Machine-learning estimates, not calculations

Re on Zn's site next to Sr on Zn's site in wurtzite ZnO in P63mc was studied in surrogate HSE06, where its complex binding energy (Fermi level at the valence band maximum, energy cost of separating the pair) equals 0.02 eV. A complex of Cr in an interstitial position and a Cd-on-Zr substitution in baddeleyite (ZrO$_{2}$) was studied in surrogate HSE06, where its complex binding energy (Fermi level in the middle of the gap, energy cost of separating the pair) equals 1.53 eV.